Estimated by a model fitted to DFT

Within ML-predicted r2SCAN+rVV10, cubic Pd3Sn(100) deposited on rhombohedral NaScO2(0001) (remark: this method failed a lab check: work of separation) is found to have a work of separation of 0.72 J/m².

Within ML-predicted r2SCAN+rVV10, cubic Au(111) deposited on hexagonal Co(0001) is found to have a work of separation of 2.97 J/m².

Within ML-predicted r2SCAN+rVV10, cubic Rb2Te(111) deposited on rhombohedral InF3(0001) is found to have a work of separation of 0.51 J/m².

cubic YNi2(110) deposited on cubic BaZrO3(110) was studied in ML-predicted r2SCAN+rVV10 (remark: this method failed a lab check: work of separation), where its work of separation equals 1.84 J/m².

Within ML-predicted r2SCAN+rVV10, hexagonal Pm(0001) deposited on tetragonal Pt2Si(100) is found to have a work of separation of 3.36 J/m².

Within ML-predicted r2SCAN+rVV10, orthorhombic HfGe2(010) deposited on cubic LaNi2(111) is found to have a work of separation of 2.75 J/m².

orthorhombic Mo2C(101) deposited on orthorhombic W2C(101) was studied in ML-predicted r2SCAN+rVV10, where its work of separation equals 6.93 J/m².

hexagonal AlTi4N3(0001) deposited on monoclinic CoGe(001) was studied in ML-predicted r2SCAN+rVV10, where its work of separation equals 4.57 J/m².

rhombohedral NiS(11-20) deposited on tetragonal LaOBr(001) was studied in ML-predicted r2SCAN+rVV10 (remark: this method failed a lab check: work of separation), where its work of separation equals 0.26 J/m².

hexagonal MnAs(10-10) deposited on cubic ZrB12(100) was studied in ML-predicted r2SCAN+rVV10, where its work of separation equals 2 J/m².

Pm-3m MgAu(111) on P4/nmm PaAs2(001) was studied in ML-predicted r2SCAN+rVV10, where its work of separation equals 1.43 J/m².

Within ML-predicted r2SCAN+rVV10, cubic Pt(100) deposited on cubic Ta(111) is found to have a work of separation of 6.84 J/m².

tetragonal Mo5Si3(101) deposited on rhombohedral GaF3(01-12) was studied in ML-predicted r2SCAN+rVV10 (remark: this method failed a lab check: work of separation), where its work of separation equals 1.31 J/m².

Pm-3m VRh3(100) on P4/mmm MnPt(110) was studied in ML-predicted r2SCAN+rVV10, where its work of separation equals 4.56 J/m².

orthorhombic SrNbO3(101) deposited on cubic ScS(100) was studied in ML-predicted r2SCAN+rVV10, where its work of separation equals 1.6 J/m².

P6/mmm TiB2(0001) on P63mc BeO(10-10) was studied in ML-predicted r2SCAN+rVV10 (remark: this method failed a lab check: work of separation), where its work of separation equals 1.98 J/m².